Machine-learning estimates, not calculations

{"compound": "rock-salt PaAs(100) on α-Mg₃Sb₂(011̄1)", "method": "ML-predicted r2SCAN+rVV10", "remark": "this method failed a lab check: work of separation", "work of separation per unit area [J m⁻²]": 0.68}
{"compound": "orthorhombic CaAg(001) on cubic SrTl(111)", "method": "ML-predicted r2SCAN+rVV10", "work of separation per unit area [J m⁻²]": 1.33}
{"compound": "β-WP₂(111) on cubic carbon(111)", "method": "ML-predicted r2SCAN+rVV10", "remark": "this method failed a lab check: work of separation", "work of separation per unit area [J m⁻²]": 4.61}
{"compound": "body-centered tetragonal indium(110) on tetragonal VNi₃(001)", "method": "ML-predicted r2SCAN+rVV10", "work of separation per unit area [J m⁻²]": 2.83}
{"compound": "trigonal Co₂AlSi₂(112̄0) on hexagonal hafnium diboride (0001)", "method": "ML-predicted r2SCAN+rVV10", "work of separation per unit area [J m⁻²]": 4.68}
{"compound": "Sr-terminated strontium zirconate (101)–rhodium(111) interface", "method": "ML-predicted r2SCAN+rVV10", "remark": "this method failed a lab check: a work of adhesion's change between two substrates", "interface separation energy [J m⁻²]": 1.16}
{"compound": "Ni(001) on HfSi2(101) (C49 structure)", "method": "ML-predicted r2SCAN+rVV10", "remark": "this method has passed no lab check, and failed one on pairs that react", "interface separation energy [J m⁻²]": 4.45}
{"compound": "Pm-3m NbO(100) on Fm-3m NbN(100)", "method": "ML-predicted r2SCAN+rVV10", "work of separation per unit area [J m⁻²]": 4.69}
{"compound": "cubic zirconium carbide (100) on trigonal BaMg₂Sb₂(0001)", "method": "ML-predicted r2SCAN+rVV10", "remark": "this method failed a lab check: work of separation", "work of separation per unit area [J m⁻²]": 1.21}
{"compound": "1:2 ordered perovskite barium magnesium niobate (011̄1) on tetragonal BaCu₂O₂(001)", "method": "ML-predicted r2SCAN+rVV10", "work of separation per unit area [J m⁻²]": 2.29}
{"compound": "hexagonal ruthenium(0001) on hexagonal LiPd(101̄0)", "method": "ML-predicted r2SCAN+rVV10", "work of separation per unit area [J m⁻²]": 3.68}
{"compound": "rhombohedral PdCoO₂(011̄2) on tetragonal bismuth oxytelluride (103)", "method": "ML-predicted r2SCAN+rVV10", "remark": "this method failed a lab check: work of separation", "work of separation per unit area [J m⁻²]": 1.09}